YOHS (Pnma, no. 62), (100) surface, from the bulk band edges by ML-DFT-HSE06 => ionisation energy 5.81 eV
amorphous Te65Sn21Sb14 oxide by ML-r²SCAN+rVV10 (remark: a learned potential made the glass) => formation energy E<sub>f</sub> -1.30 eV per atom
ZrPu<sub>3</sub>K<sub>4</sub>S<sub>8</sub> (R-3m, no. 166) by ML-r²SCAN+rVV10 => formation enthalpy -1.92 eV per atom
a-Y<sub>0.58</sub>Si<sub>0.42</sub>O<sub>1.265</sub>N<sub>0.297</sub> by an ML model of a learned potential => mass per unit volume 4.27 g/cm3
a-Ba<sub>0.7</sub>Sc<sub>0.3</sub>O<sub>1.15</sub>–1L MoS<sub>2</sub> interface by ML-r²SCAN with hybrid band edges (remark: a learned potential made the glass; this method failed a lab check) => electron barrier height 3.24 eV
CaHfP<sub>2</sub>O<sub>8</sub> (Pnma, no. 62) by ML-DFT-r2SCAN => bulk modulus B 82 GPa
AlP/GaAsP (P content 87.5%) heterojunction, (110) orientation, at the in-plane lattice constant of In<sub>0.25</sub>Al<sub>0.75</sub>P by ML-HSE06 with spin–orbit coupling (remark: this method failed a lab check) => valence band lineup (AlP measured from GaAs<sub>0.125</sub>P<sub>0.875</sub>) -0.69 eV
Ag(001) on a rock salt-structured NaF(110) substrate by ML-r²SCAN+rVV10 with HSE06 band edges => Schottky barrier height for electrons 3.65 eV
amorphous 57Ta<sub>2</sub>O<sub>5</sub>·35Bi<sub>2</sub>O<sub>3</sub>·8La<sub>2</sub>O<sub>3</sub> by ML-DFT-r2SCAN (remark: a learned potential made the glass) => ε<sub>s</sub> 23.7
V<sub>2</sub>AlC deposited on AlN(10-10) by ML-DFT-r2SCAN => interfacial energy 2.21 J/m2
Al<sub>7</sub>In<sub>8</sub>Zn<sub>8</sub>BO<sub>32</sub> (Fmm2, no. 42), substitutional Pb on the Al site by ML-r²SCAN with HSE06 band edges (remark: further charges may be stable) => E(0/-1) - E<sub>VBM</sub> 2.65 eV
Pd5Pt6Bi (Immm), neutral Bi vacancy, Bi-rich by ML-DFT-r2SCAN => formation enthalpy 2.15 eV
R-3m Bi<sub>2</sub>Te<sub>3</sub>(0001) with a Cmc2<sub>1</sub> BaMgF<sub>4</sub>(010) overlayer by ML-r²SCAN+rVV10 (remark: this method failed a lab check) => work of separation 0.25 J/m2
Pd<sub>3</sub>B deposited on SiGe(001) by ML-r²SCAN with HSE06 band edges (remark: this method failed a lab check) => Schottky barrier height for electrons 0.74 eV
CaSn3O4 (P-62c), interstitial H by an ML model of the study of a defect (r²SCAN, against HSE06's band edges) (remark: further charges may be stable) => defect formation enthalpy at mid-gap E<sub>F</sub> under the growth conditions most favourable to the defect 1.45 eV
Ca2N on Si(001), with segregated Pd by ML-DFT-r2SCAN => interfacial energy -0.26 J/m2